Ir₂AgCu intermetallic (R3̄m, rhombohedral) by ML-r2SCAN → shear modulus 89 GPa
BaMg intermetallic (P3̄, trigonal), (101̄0) facet by ML-r2SCAN → adsorption energy of H by r2SCAN -0.60 eV